Approximate values from a learned model for real and hypothetical materials (not simulated directly):

* tetragonal LaIrAuGa₂ in P4/nmm, no. 129: ML-r2SCAN ρλ product along the best axis 11.5 ×10⁻¹⁶ Ω m²
* tetragonal In₄CoIrSi₂ in P-4m2, no. 115: ML-r2SCAN ρλ product along the best axis 17.8 ×10⁻¹⁶ Ω m²